Estimates for ideal, clean interfaces

Formula; Functional; Remark; Result
Sr2SnS4(100) [Ama2]/RbHoO2(10-14) [R-3m]; ML-estimated r2SCAN+rVV10; -; ideal work of separation (W_sep) 0.7 J m-2
LiBr(110) [Fm-3m]/Cu3NbSe4(110) [P-43m]; ML-estimated r2SCAN+rVV10; -; ideal work of separation (W_sep) 0.6 J m-2
ScPd3(111) [Pm-3m]/Al2O3(11-23) [R-3c]; ML-estimated r2SCAN+rVV10; this method failed a lab check: work of separation; ideal work of separation (W_sep) 2.2 J m-2
Fm-3m VN(100) on Fm-3m RbCl(100); ML-estimated r2SCAN+rVV10; this method failed a lab check: work of separation; ideal work of separation (W_sep) 0.4 J m-2
BiVO4(010) [Pbcn]/GeAsSe(001) [Pnna]; ML-estimated r2SCAN+rVV10; -; ideal work of separation (W_sep) 0.3 J m-2
Mg(0001)/HfO2(001) (baddeleyite type) stack; ML-estimated r2SCAN+rVV10; this method failed a lab check: a work of adhesion's change between two substrates; separation work 1.1 J m-2
CaAgAs(10-10) [P-62m]/CaSe(100) [Fm-3m]; ML-estimated r2SCAN+rVV10; -; ideal work of separation (W_sep) 0.9 J m-2
SrMg(100) [Pm-3m]/PtAl(110) [P2_13]; ML-estimated r2SCAN+rVV10; -; ideal work of separation (W_sep) 3 J m-2
Al(110) [Fm-3m]/CdBr2(0001) [P6_3mc] [4H polytype]; ML-estimated r2SCAN+rVV10; this method failed a lab check: work of separation; ideal work of separation (W_sep) 0.3 J m-2
R-3m Y2C(0001) on Pm-3m TmMg(100); ML-estimated r2SCAN+rVV10; -; ideal work of separation (W_sep) 2 J m-2
AlO2H(100) [Pnma]/NdSe2(100) [P2_1/c]; ML-estimated r2SCAN+rVV10; -; ideal work of separation (W_sep) 0.6 J m-2
TiAl(001) [P4/mmm]/NiMnSb(100) [F-43m]; ML-estimated r2SCAN+rVV10; -; ideal work of separation (W_sep) 4.1 J m-2